Surrogate-model predictions

With ML-estimated hybrid DFT (HSE06), we obtain for a La dopant on a Hf site complexed with a Ga dopant on a Hf site in hafnium zirconate (Pc, No. 7) (ordered alloy structure) (remark: shallow levels aren't counted) an E(0/+) - E_VBM of 0.64 eV. Calculations on Nb on Hf's site next to Ti on Hf's site in monoclinic HfO2 (P21/c) with estimated hybrid DFT (HSE06) (remark: shallow levels aren't counted) yield an E(-/0) - E_VBM of 4 eV. Calculations on a substitutional Si atom complexed with a substitutional Nb atom in cubic diamond (carbon) with estimated hybrid DFT (HSE06) (remark: shallow levels aren't counted) yield an E(-/0) - E_VBM of 4.28 eV. With ML-estimated hybrid DFT (HSE06), we obtain for the K interstitial complexed with a Sc dopant on a Si site in quartz (silicon(IV) oxide) (P3221, No. 154) (remark: shallow levels aren't counted) an E(2-/0) - E_VBM of 7.3 eV. Calculations on Y on Zn's site next to a vacancy of Zn in wurtzite ZnO (P63mc) with ML-hybrid DFT (HSE06) (remark: shallow levels aren't counted) yield an E(-/0) - E_VBM of 0.74 eV.